Crystal & Symmetry & Case & Functional & Remark & Result \\
\hline
Sr$_{5}$Sn$_{2}$MoO$_{12}$ & C2/m & Al-on-Mo substitution & ML-r2SCAN with HSE06 band edges & further charges may be stable & transition level above valence band (0/-1) 1.2 eV \\
Hf11ScMn8Pd2 & I4/mmm & (103) surface & an ML model of the study of adsorption in HSE06+D4 (starting from r2SCAN's structures) & - & adsorption energy of N by HSE06+D4 -3.3 eV \\
(0001) Cu$_{6}$Zn$_{6}$In surface & R$\bar{3}$m & - & ML-RPBE & - & adsorption energy of OH by RPBE 0.0 eV \\
GaSb/In0.125Ga0.875Sb on CdSe0.6875Te0.3125(110) & - & - & ML-HSE06 with spin–orbit coupling & this method failed a lab check & electron barrier from the first layer into the second 0.0 eV \\
SrPt$_{5}$Al$_{2}$ & Immm & - & ML-r2SCAN & - & shear modulus 60 GPa \\
Sr$_{0.5}$Ba$_{0.5}$HfO$_{3}$/PbTi$_{0.5}$Zr$_{0.5}$O$_{3}$ heterojunction, strained to LaSc$_{0.5}$In$_{0.5}$O$_{3}$ (001) & - & - & an ML model of a dielectric-dependent hybrid with spin–orbit coupling & this method failed a lab check & hole barrier from the first layer into the second -1.3 eV \\
NaLaMo$_{2}$O$_{8}$ & I$\bar{4}$ & - & ML-r2SCAN & - & electronic permittivity 3.8 \\
Ba$_{3}$Mg$_{21}$Te$_{14}$Se$_{8}$O$_{2}$ & C2/m & - & ML-r2SCANh & - & electronic permittivity 5.6 \\
Ti2Nb12InC9 & C2/m & (101) surface & ML-r2SCAN & - & work function 3.9 eV \\
ZrNiCuAl & P$\bar{3}$m1 & - & ML-r2SCAN & - & shear modulus 77 GPa \\
CuNb2O6 & C2/m & - & ML-r2SCAN+U & - & shear modulus 52 GPa \\
K$_{2}$NpSe$_{3}$ & C2/m & - & ML-r2SCAN and r2SCAN+rVV10 & - & electronic permittivity 5.1 \\